- a-SiO2/a-HfO2 (oxide layer: 75% Pb + 25% Mg): ML-DFT (r2SCAN) (remark: a learned potential made the glass; this method failed a lab check; the HfO2 is largely crystalline) threshold shift -0.817 V